A fitted model's guesses for real and hypothetical materials:

[ML-hybrid DFT (HSE06)] Sr2Gd(CO3)2F3 (Pbcn): optical anisotropy Δn = 0.06
[ML-hybrid DFT (HSE06)] triclinic B2K2NaNb3O12 (P-1, #2): optical anisotropy Δn = 0.10
[ML-r2SCAN+U and HSE06] Y2ZnTiO6 (R3): optical anisotropy Δn = 0.09
[ML-hybrid DFT (HSE06)] monoclinic F44MgNb8Ni2O2 (P2_1/m, #11): optical anisotropy Δn = 0.04
[ML-r2SCANh, of the electrons alone, at long wavelengths] Y4Ti3O12 (Aea2): optical anisotropy Δn = 0.07
[ML-hybrid DFT (HSE06)] rhombohedral calcium lanthanum oxide Ca2La2O5 (R-3m, #166): optical anisotropy Δn = 0.06
[ML-r2SCAN, of the electrons alone, at long wavelengths] GaSbO3 (P21/c): optical anisotropy Δn = 0.11
[ML-hybrid DFT (HSE06)] rhombohedral Al4Lu6O46W9Zn4 (R-3c, #167): optical anisotropy Δn = 0.06
[ML-r2SCAN and r2SCAN+rVV10] chalcopyrite-ordered AsGa2Sb: optical anisotropy Δn = 0.01
[ML-r2SCAN, of the electrons alone, at long wavelengths] tetragonal IK2LaO6 (P4/n, #85): optical anisotropy Δn = 0.01
[ML-hybrid DFT (HSE06)] Ce3Ge6N11 (P-1): optical anisotropy Δn = 0.07
[ML-r2SCAN and r2SCAN+rVV10] triclinic As6In2K8Na2Zn (P-1, #2): optical anisotropy Δn = 0.37